Machine-learning estimates, not calculations

baddeleyite-type hafnium dioxide, B-for-Hf substitution adjacent to a Si-for-O substitution by ML-HSE06 hybrid DFT -> binding energy (positive if they attract) (between neutral defects) 5.07 eV
4H-silicon carbide, La-for-Si substitution adjacent to a S-for-C substitution by surrogate HSE06 hybrid DFT -> binding energy (positive if they attract) (between neutral defects) 2.79 eV